Tl₂DyCl₅ (Pnma, no. 62); ML-r2SCAN+rVV10; mh 1.5 m₀
LiCo₂Ni₅ (P4/mmm, no. 123); ML-PBEsol + SOC; electrical resistivity at 300 K 3.6 micro-ohm cm